HgZn2Te3 in Cc
functional: ML-r2SCAN+rVV10
bulk modulus: 49.2 GPa

HfRh contact on F-terminated diamond(001)
functional: ML-r2SCAN
interface energy: -2.39 J/m²

Ge3MoP4 in R-3m
functional: ML-r2SCAN
estimated band gap: 0.00 eV

amorphous Ge38As11Te51
functional: ML-r2SCAN+D3
remark: a learned potential made the glass
formation energy: 0.07 eV/atom